## amorphous Si67Ca33 oxynitride with 48% N
ML-r²SCAN+rVV10 results
remark: a learned potential made the glass
Young's modulus: 117 GPa

## amorphous B$_{10}$Co$_{85}$Nb$_5$
ML-r²SCAN results
remark: a learned potential made the glass; the modulus is about 15% above a fully relaxed glass's
Young's modulus: 163 GPa

## amorphous C$_{31}$H$_{52}$La$_{17}$ (2.061 g/cc)
ML-r²SCAN+rVV10 results
remark: a learned potential made the glass
Young's modulus: 93 GPa

## amorphous Si$_{0.58}$P$_{0.42}$O$_{2.21}$
ML-r²SCAN+rVV10 results
remark: a learned potential made the glass
Young's modulus: 59 GPa

## amorphous Ag72Al20B8 oxide
ML-r²SCAN+rVV10 results
remark: a learned potential made the glass
Young's modulus: 67 GPa

## amorphous Ge18Te34Se36S12
ML-r²SCAN+rVV10 results
remark: a learned potential made the glass
Young's modulus: 16.3 GPa

## amorphous Co$_{81}$P$_8$Si$_{11}$
ML-r²SCAN results
remark: a learned potential made the glass; the modulus is about 15% above a fully relaxed glass's
Young's modulus: 165 GPa

## amorphous Ge$_{36}$S$_7$Se$_{14}$Si$_{43}$
ML-r²SCAN+rVV10 results
remark: a learned potential made the glass
Young's modulus: 76 GPa

## amorphous Mg$_{0.56}$La$_{0.44}$O$_{1.22}$
ML-r²SCAN+rVV10 results
remark: a learned potential made the glass
Young's modulus: 94 GPa

## amorphous SiYO$_x$N$_y$ (Si:Y = 56:44, O:N = 71:29)
ML-r²SCAN+rVV10 results
remark: a learned potential made the glass
Young's modulus: 115 GPa

## amorphous Al$_{0.72}$Ga$_{0.21}$Sn$_{0.07}$O$_{1.535}$
ML-r²SCAN+rVV10 results
remark: a learned potential made the glass
Young's modulus: 153 GPa

## amorphous Bi74Zn26 oxide
ML-r²SCAN+rVV10 results
remark: a learned potential made the glass
Young's modulus: 45.6 GPa

## amorphous AlHfO$_x$N$_y$ (Al:Hf = 88:12, O:N = 91:9)
ML-r²SCAN+rVV10 results
remark: a learned potential made the glass
Young's modulus: 167 GPa

## amorphous In$_{0.59}$Ga$_{0.34}$Zn$_{0.07}$O$_{1.465}$
ML-r²SCAN+rVV10 results
remark: a learned potential made the glass
Young's modulus: 109 GPa

## amorphous C$_{62}$H$_{26}$Ta$_{12}$ (1.812 g/cc)
ML-r²SCAN+rVV10 results
remark: a learned potential made the glass
Young's modulus: 122 GPa

## amorphous Si48B37Ca15 oxide
ML-r²SCAN+rVV10 results
remark: a learned potential made the glass
Young's modulus: 51.9 GPa

## amorphous Ir$_{38}$Pd$_4$W$_{58}$
ML-r²SCAN results
remark: a learned potential made the glass; the modulus is about 15% above a fully relaxed glass's
Young's modulus: 216 GPa

## amorphous SiYAlO$_x$N$_y$ (Si:Y:Al = 63:26:11, O:N = 77:23)
ML-r²SCAN+rVV10 results
remark: a learned potential made the glass
Young's modulus: 113 GPa

## amorphous Si67Y27Ca6 oxynitride with 67% N
ML-r²SCAN+rVV10 results
remark: a learned potential made the glass
Young's modulus: 150 GPa

## amorphous B31Mo43Ta12Hf14
ML-r²SCAN results
remark: a learned potential made the glass; the modulus is about 15% above a fully relaxed glass's
Young's modulus: 208 GPa

## amorphous Si95La5 oxynitride with 63% N
ML-r²SCAN+rVV10 results
remark: a learned potential made the glass
Young's modulus: 180 GPa

## amorphous Hf70Ta30 oxynitride with 24% N
ML-r²SCAN+rVV10 results
remark: a learned potential made the glass
Young's modulus: 151 GPa

## amorphous In45Zn43Ga12 oxide
ML-r²SCAN+rVV10 results
remark: a learned potential made the glass
Young's modulus: 102 GPa

## amorphous Al$_{0.62}$Mg$_{0.27}$Ti$_{0.11}$O$_{1.42}$
ML-r²SCAN+rVV10 results
remark: a learned potential made the glass
Young's modulus: 137 GPa